Surrogate-model predictions

A Lu–Y defect pair (Lu$_\text{Hf}$–Y$_\text{Hf}$) in o-hafnia (space group Pca2$_{1}$, orthorhombic) was studied in ML-HSE, where its pair binding energy ((Lu$_\text{Hf}$-Y$_\text{Hf}$)′′ from Lu$_\text{Hf}$′ + Y$_\text{Hf}$′, > 0 is attractive) equals -0.16 eV.